Estimated by a model fitted to DFT

At the surrogate HSE06 level, the As_Ga substitutional defect and Cd at a site normally held by Ga side by side in zinc-blende GaAs shows a E_B (neutral) of 1.19 eV.
At the ML-estimated HSE06 level, one Y atom in place of a host Al atom as a nearest neighbour of Sn occupying one Al site in α-Al2O3 shows a reaction energy gain for Sn_Al(-1) + Y_Al(0) → Sn_Al–Y_Al(-1) of 0.31 eV.
According to surrogate HSE06, an empty Mo lattice site in the first coordination shell of an interstitial Fe atom in 2H-MoS2 (P63/mmc) has a binding energy (positive if they attract) (v_Mo(-1) + Fe_i(+2) → v_Mo–Fe_i(+1)) of 2.19 eV.
At the ML-HSE06 level, a complex of substitutional B on the Hf sublattice and an extra, interstitial Li atom in monoclinic HfO2 shows a binding energy, neutral complex from neutral partners of 5.94 eV.
According to surrogate HSE06, substitutional B on the Ti site immediately neighbouring the Si_Ti substitutional defect in anatase TiO2 (remark: shallow levels aren't counted) has a +2/+1 transition level relative to the CBM (downward) of 2.95 eV.
According to ML-estimated r2SCAN, migration of interstitial Re in CdTe (F-43m) (zinc-blende, charge +2) has an energy barrier for diffusion (excluding formation) of 0.74 eV.
According to surrogate HSE06, C in interstitial configuration, q = 0 in ZnO (P63mc) (wurtzite) has a migration barrier of 1.69 eV.
According to surrogate HSE06, a Be_i interstitial next to interstitial beryllium in wurtzite GaN (remark: shallow levels aren't counted) has a transition level above valence band (+4/+2) of 2.53 eV.
At the estimated r2SCAN level, interstitial B atoms in charge state -1 in rutile GeO2 shows a migration enthalpy of 1.67 eV.
At the surrogate r2SCAN level, the Li_Sc–V_Sc complex [-5] in Sc2O3 (bixbyite) shows a migration barrier of 1.78 eV.
According to ML-HSE06, Lu on Al's site next to Zn on Al's site in wurtzite AlN (P63mc) has a pair binding energy (Lu_Al(0) + Zn_Al(0) → Lu_Al–Zn_Al(0)) of 0.14 eV.
At the surrogate HSE06 level, O at a site normally held by N in the first coordination shell of the Br_N substitutional defect in β-Si3N4 (remark: shallow levels aren't counted) shows a distance of the -1/-3 level below the conduction band of 0.7 eV.